Machine-learning estimates, not calculations

Task: estimate the surrogate r²SCAN+rVV10 result for I41/amd Mo2N(101) on P4/nmm CaHBr(001) (remark: this method failed a lab check: work of separation).
Answer: interface separation energy 0.5 J/m^2